Approximate values from a learned model for materials that may not exist (not simulated directly):

ML-r²SCAN+rVV10 with HSE06 band edges predicts that Pnma PdSi(101) on Cmce BaB2Se6(001) (remark: this method failed a lab check) has an electron barrier of 1.30 eV.
ML-r²SCAN with hybrid band edges gives the a-La0.7Ga0.3O1.29N0.14/4H-SiC interface (remark: a learned potential made the glass; this method failed a lab check) an electron barrier of 0.17 eV.
ML-r2SCAN gives Cs2BiPaO6 (space group Fm-3m) an electron effective mass of 0.53 m_e.
ML-HSE06 predicts that ReAlSi (space group I4mm) has a hole mass of 0.37 m_e.
an ML model of a dielectric-dependent hybrid + spin-orbit coupling predicts that a β-Al0.25In0.5Ga1.25O3/β-In0.5Al0.5GaO3 heterostructure on β-Al0.75Ga1.25O3(−201) (remark: this method failed a lab check) has a hole barrier from the first layer into the second of -0.03 eV.
an ML model of the study of a defect (r²SCAN, against HSE06's band edges) predicts that C_P in Cu2P7 (space group C2/m) (remark: further charges may be stable) has a defect's formation energy in mid-gap, under the growth that favours it of 1.66 eV.
ML-r2SCAN predicts that tin in tungsten at 400 K has a free energy of segregation to grain boundaries of -1.54 eV.
ML-r2SCAN gives Sr3Y3Ge4 (space group Amm2) a predicted band gap of 0.00 eV.
ML-r²SCAN+rVV10 gives neutral V_Pt in Bi4PtSe3 (space group Cmmm) (in the platinum-rich limit) a formation energy of 1.30 eV.
ML-r²SCAN, quasi-harmonic to first order gives Mg4BeSe5 (space group C2/m) a mean linear thermal expansion at 300 K by r2SCAN of 17.0 10⁻⁶/K.
ML-r2SCAN predicts that C15H9N3O2 (space group P1) has a static dielectric constant of 4.25.
ML-r2SCAN predicts that V2O5 (space group P4/n) has a static dielectric constant of 31.0.
ML-HSE06 predicts that Mg21Cd2H35PbF15 (space group P2/m) has a predicted band gap of 3.46 eV.
ML-r²SCAN+rVV10 with HSE06 band edges gives cubic PbSe(100) with an orthorhombic Ba2PdF6(100) overlayer, coincidence cell 2 a valence offset (film less substrate) of -3.16 eV.
ML-r²SCAN+U predicts that HfRuPt2O8 (space group P3m1) has a bulk modulus of 193 GPa.
ML-r²SCAN+rVV10 gives K4Rb2Te3Se12 (space group P-1) (remark: without LO-TO splitting) a highest zone-center phonon of 242 cm-1.
ML-r2SCAN gives the (112) facet of Ni2Nd2Ge3 (space group Cmcm) a surface energy of 1.13 J/m2.
ML-r²SCAN+rVV10 gives a hexagonal Zn(0001)/γ-Li3PO4(100) stack (remark: this method failed a lab check) a work of separation of 0.42 J/m².
ML-HSE06 gives La2PdS5 (space group P-1) an electronic permittivity of 8.6.
ML-HSE06 predicts that the (11-1) facet of ScMoO4F (space group C2/m) (from the bulk band edges) has an ionization potential of 10.03 eV.
ML-r²SCAN+rVV10 with HSE06 band edges gives Pm-3m YPd3(110) on P-4m2 InGaAs2(001) [zincblende (100)] (remark: this method failed a lab check) an electron barrier of 0.23 eV.
ML-r²SCAN+rVV10 with HSE06 band edges gives cubic AuZn(110)/orthorhombic Ca2Si(100) (remark: this method failed a lab check) an electron barrier of 0.47 eV.
ML-r²SCAN+rVV10 predicts that K3Al2As3 (space group P21/m) (temperature: 300) has a mean lattice thermal conductivity with one isotope of each element at 300 K by the Boltzmann equation in r2SCAN of 1.31 W/(m K).
ML-r²SCAN with HSE06's shift gives amorphous La54Hf24Zr22 oxide (remark: a learned potential made the glass; this method failed a lab check) a predicted Tauc gap of 5.26 eV.
ML-r2SCAN gives Sc2NiTc (space group Pm-3m) a shear modulus of 51 GPa.
ML-TASK gives CsRbSi2Pt (space group P31) a predicted band gap of 0.92 eV.
ML-r2SCAN gives neutral V_Sr in SrCu2O2 (space group I41/amd) (in the strontium-rich limit) a formation energy of 5.50 eV.
ML-r2SCAN gives the (010) facet of Y3Fe3N5F (space group Cmmm) a work function of 2.82 eV.
an ML model of a dielectric-dependent hybrid + spin-orbit coupling gives a β-Ga2O3/β-Ga1.75Al0.25O3 heterostructure on β-AlIn0.25Ga0.75O3(010) (remark: this method failed a lab check) a hole barrier from the first layer into the second of -0.04 eV.
ML-r2SCAN predicts that amorphous SiO2/HfO2 with an oxide layer of 50% Ac and 50% Ti (remark: a learned potential made the glass; this method failed a lab check; the HfO2 is largely crystalline) has a threshold shift of -0.376 V.
ML-r²SCAN+rVV10 gives KGaGeS4 (space group P21/c) a shear modulus of 10.2 GPa.
ML-r2SCAN predicts that amorphous Ca50B43La7 (remark: a learned potential made the glass) has a formation energy of -0.16 eV/atom.